Estimates only: a machine-learned model predicted what each named method would give, and no value below is a calculation or measurement. Some random noise has been added.

The short answer is that the ML-r2SCAN+rVV10 work of separation (relaxed separated slabs minus the joined interface, per unit area, with the impurity on its preferred side) for Cr(110) on YOF(0001) (rhombohedral oxyfluoride structure) with Al at a coverage of 2/3 ML trapped beneath the film (remark: this method failed a lab check: a work of adhesion's change between two substrates) is about 0.7 J/m².
The short answer is that the ML-r2SCAN relaxed adhesion energy (work per area to split the interface, minimized over which surface keeps the impurity) for the Bi(0001)/Fe2P-type Pd2Si(0001) stack with F at a dose of 4.8e14 cm^-2 between the layers (remark: not checked against measurements) is 0.29 J/m2.
ML-r2SCAN+rVV10 puts the relaxed work of separation (impurity left on the energetically preferred surface) for Pb(111) deposited over 5.4e14 N atoms per square centimetre on B-ended aluminium diboride-type TaB2(0001) (remark: this method has passed no lab check, and failed one on pairs that react) at about 1.2 J/m2.
This section concerns a pair of adjacent defects in SiGe comprising an extra Co atom between lattice sites and one Al atom in place of a host Si atom, whose association energy (energy released on pairing, with all species neutral) in ML-HSE06 is about 1.4 eV.
For reference, the ML-HSE06 complex binding energy (sum of the two neutral formation energies minus that of the neutral pair) for an interstitial Cu atom immediately neighbouring substitutional Ta on the Ge site in SiGe (F-43m) is 1.16 eV.
As for the first-neighbour pair formed by the Bi_Si substitutional defect and the Cu_i defect in SiGe (remark: all defects neutral), the pair binding energy with ML-HSE06 comes out at about -0.1 eV.
Based on ML-r2SCAN, the best-site segregation energy for a single B interstitial in the interfacial region of NiGe/Si(110) (remark: an idealized interface) is estimated at -3.5 eV.
If you need the pair binding strength (energy by which the neutral pair lies below its separate neutral constituents) for a defect pair in monolayer WSe2 with one Mn atom adsorbed on the sheet next to the Zn-on-W substitution, ML-HSE06 gives about 4.1 eV.
For an interface between Gd5Si3 (relaxed from COD 1533596) and Si(111) containing Sn substituting for Si (remark: an idealized interface), the ML-r2SCAN interface segregation energy is about -0.84 eV.
ML-HSE06 | F at a site normally held by O and the Bi-on-O substitution in adjacent positions in the α-Al2O3 lattice (remark: all defects neutral) | binding energy | 4.02 eV
Q: What is the ML-r2SCAN dopant segregation energy (best interface site relative to the semiconductor interior, negative if the interface is preferred) for the HfGe2 (C49)/Si(110) heterointerface hosting Zr at an interstitial site (remark: an idealized interface)? A: -1.7 eV.
With the ML-HSE06 functional, the pair binding energy for a pair of adjacent defects in LaAlO3 comprising one Pt atom in place of a host Al atom and the Br_O substitutional defect (remark: all defects neutral) works out to 0.53 eV.
Question: For cuprite Cu2O containing the Ni interstitial and a single Cu interstitial as nearest neighbours, what is the binding energy (separated minus paired, all defects neutral) in ML-HSE06? Answer: 0.8 eV.
The best-site segregation energy (interface minus semiconductor interior) obtained with ML-r2SCAN for S on a host lattice site at the junction of Ni3Si and Ge(111) (remark: an idealized interface) is -3.2 eV.
